| Compound | Symmetry | Method | Effective mass of holes [m_e] |
|---|---|---|---|
| NiCs2AtO6 | C2/m, monoclinic | ML-r²SCAN+U | 10.6 |
| UCe6O15 | P3m1, trigonal | ML-r²SCAN | 2.71 |
| BiTa2YSrO9 | P213, cubic | ML-r²SCAN | 8.4 |
| Cs4TiAuSe6 | P42/m | ML-r²SCAN+rVV10 | 3.5 |
| MgSrAs2Se6 | I4/mcm, tetragonal | ML-r²SCAN+rVV10 | 1.27 |
| Pb2K2Ge2O7 | P-3m1, trigonal | ML-r²SCAN | 3.5 |
| Cs9Ag14AsI7Cl19 | P-1 | ML-r²SCAN+rVV10 | 2.15 |
| Na6Sr2Li3Ca3Bi7 | P63/mmc | ML-r²SCAN+rVV10 | 0.41 |
| PtAuV2O8 | C2/m, monoclinic | ML-r²SCAN | 3.4 |
| CuYb2Si4O12 | P-1, triclinic | ML-r²SCAN | 13.9 |
| NbKP3O10 | P-3, trigonal | ML-r²SCAN | 13.9 |
| CdPbCs2Br6 | Fm-3m, cubic | ML-r²SCAN+rVV10 | 0.55 |